# Surrogate-model predictions for materials that may not exist

IrNiFeNb (Pmmm) by ML-DFT (r2SCAN) => universal anisotropy index (5G_V/G_R + K_V/K_R − 6) 0.71
TaRhCaO6 (P42nm) by ML-DFT (r2SCAN) => electron DOS mass m_de 7.7 m0
barium pyroarsenate (P1) by ML-r2SCAN shifted to the HSE06 gap => birefringence at 589 nm 0.0241
MgBaSi4 (P-3m1) by ML-DFT (r2SCAN) => imaginary permittivity ε″ at 633 nm 13.3
PdSn4/SiGe(110) Schottky contact by ML-r2SCAN with HSE06 band edges (remark: this method failed a lab check) => E_F − E_v at the interface 0.18 eV
Ni2MnCs6N2F18 (P21/m) by ML-r2SCAN+U shifted to the HSE06 gap => estimated onset energy in excess of the band gap E_g 0.305 eV
Cs3Ag3Ge5Mo2Se19 (R3) by ML-r2SCAN + SOC => spin splitting of the conduction band 1.1 meV
V2Pd (Fd-3m) by ML-DFT (r2SCAN) => R(633 nm) 61.0 %
Mn4Si3 (R-3) by ML-DFT (r2SCAN) => longitudinal acoustic velocity 6.72 km/s
Cs3Th3Sc12FeTe8 (P-62m) by ML-DFT (r2SCAN) => d(log moment)/d(log volume) 1.74
WV3Li3K2Se2O11 (C2/m) by ML-r2SCAN shifted to the HSE06 gap + SOC => α at 589 nm (direct transitions only) 0.2 per μm
CrTiMg14Pu2O19 (Pmm2) by ML-r2SCAN+U shifted to the HSE06 gap => α at 589 nm (direct transitions only) 0.8 per μm
a-Hf15.3Ba14.5Si7.3Zr3.2O46.5N13.1 by ML-r2SCAN+rVV10 (remark: a learned potential made the glass) => mean cationic coordination number ⟨CN⟩ 5.82
zinc diphosphide (Cmce), 300 K by ML-DFT (r2SCAN) => phonon frequency at which cumulative κ_lat reaches 90% of the total 111 1/cm
Mo2CrRh9 (P4/mmm) by ML-DFT (r2SCAN) => spin polarisation at the Fermi level 37 %
ZnCoF5 (Pc) by ML-DFT (r2SCAN) => maximum phonon wavenumber 656 1/cm